Estimates for ideal, clean interfaces

- hexagonal MgB₂(0001) with an orthorhombic V₃B₄(001) overlayer: ML-predicted r2SCAN+rVV10 work of separation 5.57 J/m²
- cubic NbFeSb(100) with a cubic BaZrO₃(100) overlayer: ML-predicted r2SCAN+rVV10 work of separation 1.57 J/m²
- monoclinic SrBi₂O₄(100) with an orthorhombic Ag₂SiO₃(011) overlayer: ML-predicted r2SCAN+rVV10 work of separation 0.82 J/m²
- tetragonal YSi₂(103) with a cubic V(110) overlayer: ML-predicted r2SCAN+rVV10 work of separation 3.46 J/m²
- hexagonal Ti(101̄1) with a tetragonal Ta₃B₂(100) overlayer: ML-predicted r2SCAN+rVV10 work of separation 4.69 J/m²
- tetragonal AcOCl(001) with an orthorhombic SrHfO₃(010) overlayer: ML-predicted r2SCAN+rVV10 work of separation 0.77 J/m²
- orthorhombic TaB(010) with a cubic Co₂MnGa(110) overlayer: ML-predicted r2SCAN+rVV10 work of separation 5.02 J/m²
- rhombohedral KDyS₂(0001) with a cubic Ti₃InN(100) overlayer: ML-predicted r2SCAN+rVV10 (remark: this method failed a lab check: work of separation) work of separation 0.34 J/m²